Surrogate-model predictions

Compound; Theory; Ideal work of separation [J m-2]
P213 PtAl(111) on Pm-3m NdB6(111); surrogate r²SCAN+rVV10; 2.42
P6/mmm TaB2(10-11) on Pmmn RuB2(001); surrogate r²SCAN+rVV10; 3.23